All results below come from a machine-learned surrogate that estimates what the named method would give; none is a calculation or measurement. Some random noise has been added.

The impurity-modified work of separation for the Ru(0001)/anti-CdI2-type Ta2C(01-12) boundary decorated with 4.4e14 atoms/cm² of F (remark: this method has passed no lab check, and failed one on pairs that react), according to estimated r2SCAN+rVV10, is about 2.64 J/m2.
With estimated r2SCAN, the dopant segregation energy for interstitial Al at the buried interface of YGe-covered Si(001) (remark: an idealized interface) is -2.19 eV.
The estimated HSE06 value of the neutral binding energy (referenced to the two isolated neutral defects, positive if pairing is favoured) for a single Co interstitial and the Sb-on-Si substitution in adjacent positions in the SiGe, ordered as zinc blende (the real alloy is random) lattice is 0.38 eV.
In the estimated r2SCAN description of substitutional B at the interface of Hf2Si on SiGe(001) (remark: an idealized interface), the interfacial dopant segregation energy is about -0.50 eV.
The estimated r2SCAN number for the best-site segregation energy (interface minus semiconductor interior) of one Ti atom in an interstitial position at the boundary between Si(110) and a film of Al (fcc) (remark: an idealized interface) is -2.4 eV.
With exchange and correlation described by estimated r2SCAN+rVV10, the interfacial work of separation for W(110) on orthorhombic perovskite-type LaScO3(100) with F at a coverage of 3/4 ML between them (remark: this method failed a lab check: a work of adhesion's change between two substrates) is about 1.7 J/m².
[estimated r2SCAN+rVV10] The work of adhesion (energy per area to part the interface into relaxed surfaces, leaving the impurity where the energy is lower) for the W(110)/La2SiO5(-101) (X1 oxyorthosilicate structure) interface after the addition of 4.1 atoms/nm² of Ti (remark: this method failed a lab check: a work of adhesion's change between two substrates) is about 1.7 J/m2.
Question: For the 1NN complex of interstitial vanadium with Bi substituting for O in bixbyite Sc2O3, what is the pairing energy (isolated neutral defects minus neutral pair, positive if bound) in estimated HSE06? Answer: about 2.8 eV.
Estimated r2SCAN+rVV10 | the interface between Ir(111) and baddeleyite-type ZrO2(-111) containing 1.1e15 P atoms per square centimetre (remark: this method failed a lab check: a work of adhesion's change between two substrates) | relaxed work of separation (impurity left on the energetically preferred surface) | about 1.0 J/m2
For the relaxed separation energy per unit area of the Na(110)/TiO2-ended SrTiO3(001) (cubic perovskite structure) interface after the addition of 5.8e14 atoms/cm² of H (remark: not checked against measurements), estimated r2SCAN yields 1.21 J/m2.
The estimated HSE06 value of the pairwise binding energy for Ag at an interstitial site and a substitutional Ca atom on neighbouring sites in Si (remark: all defects neutral) is 2.19 eV.
The short answer is that the estimated r2SCAN+rVV10 interfacial work of separation (both surfaces relaxed, impurity retained by the one that binds it more strongly) for rhenium diboride-type ReB2(10-10) covered first with a sheet density of 4.6e14 Si atoms per cm² and then with Ir(111) (remark: this method has passed no lab check, and failed one on pairs that react) is 3.6 J/m².
The estimated HSE06 number for the binding energy (cost of moving the two defects far apart, all species neutral) of the first-neighbour pair formed by the Au_Al substitutional defect and the Ta-on-Al substitution in LaAlO3 (R-3c) is 4.6 eV.
Checked the estimated HSE06 pair dissociation energy (energy needed to split the neutral pair into isolated neutral defects) for the nearest-neighbour configuration of Mn substituting for Si and Ga on the Si sublattice in SiGe, ordered as zinc blende (the real alloy is random) and got about 0.5 eV.
